Estimates, from a fitted model

# ML-estimated band gap [eV]; ML-estimated total thermal conductivity [W/(m K)]; ML-estimated highest optical mode frequency [THz]; ML-estimated shear modulus [gigapascals]
P2Pt3S8 is 2.09 4.01 20.0 13
C4H4Br0.2N0.8O is 2.74 2.64 99.3 6.2
P2_1/c Sr3In2P4O16 is 4.27 1.85 34.4 41
Na0.5Si0.2Ge0.8Fe1.75S4 is 1.53 1.85 15.1 24
TaKS3 is 1.12 1.25 12.8 18
CuLiS2 is 1.02 8.9 13.7 20
Pr4SnSe4O4 is 1.30 1.48 15.0 37
Sn2Rb2Br3I3 is 1.73 0.335 3.86 7.0
ZnS0.95Se0.05 is 3.50 10.6 9.60 33
LaTbO3 is 5.25 2.17 17.7 67
Fe0.8941In0.0993Ti0.0018Mn0.0028S1.002 is 0.78 2.42 12.1 27
NdLiCs2Cl6 is 7.06 0.63 8.12 11
F-43m Hg2InTlSe4 is 1.26 0.387 6.48 13
Sm2Ni0.85Ga0.15O4 is 3.37 2.41 21.2 67
Na4MgGe2S6 is 3.14 1.07 12.7 18
scandium orthotantalate is 5.13 5.1 25.4 90